Estimates, from a fitted model

For each compound: ML-estimated band gap [eV]; ML-estimated thermal conductivity [W/(m K)]; ML-estimated Young's modulus [GPa]; ML-estimated Debye temperature [K]
GeSbGaSe4: 1.5, 0.88, 46, 206
NH4H2VO4: 3.7, 1.63, 34, 379
Zn6Br2O5: 3.7, 3.86, 73, 296
Rb2SCu6: 1.8, 14.2, 47, 205
Ag2ZnSn0.98Ge0.02S4: 2.0, 0.98, 51, 233
PbSn0.38Sb1.62Te4: 0.28, 0.61, 47, 161
CoI3: 1.8, 1.08, 21, 122
Bi2Zr2Se7: 0.67, 1.26, 49, 188
CuRe2H8O12: 2.8, 1.77, 36, 283
Tb1.8Ho0.2O3 (Ia-3): 4.8, 5.9, 170, 387
W0.6Mo0.4S2: 2.0, 79, 100, 277
Y0.2Ho0.8N: 1.7, 5.7, 300, 497
PrBr2.6Cl0.4: 4.9, 0.64, 36, 174
Cu3S2.3Se1.7Ta: 2.5, 2.83, 62, 246
K8SiSb4: 1.0, 0.74, 19, 166
Cd11.94Ca0.06Ge17In8O58: 3.6, 4.23, 140, 395
Zn2S4Si: 3.7, 3.13, 74, 340
Na2NiSn3S8: 1.5, 1.13, 45, 239
Al0.04Sn0.96Cl2: 3.6, 0.75, 21, 161
Nd6In32S21: 0.8, 4.79, 58, 213
Cd0.8Co3.2As2Br3: 1.5, 1.82, 51, 195
Ba0.25Dy2O4Sr0.75 (Pnma): 5.2, 1.86, 160, 391
La2Hf2Te2O5: 1.8, 2.66, 110, 273
AgCd3BS5: 2.3, 0.82, 52, 220
Ga3Te2.53Se0.47 (C2/m): 1.6, 4.43, 41, 185
BP0.8N0.2 (F-43m): 2.0, 64, 370, 959
Tm4TlBiTeO7: 1.7, 1.31, 110, 272
SrLa2CaO5: 5.1, 1.53, 140, 397
Ca0.9Sn0.1Se: 3.0, 2.27, 79, 297
Fe0.25Mn0.75Cr2O4: 2.7, 6.7, 180, 548
K2NdPdS12: 1.8, 1.26, 30, 227
Al0.8Ga1.2O3: 5.9, 9.8, 290, 688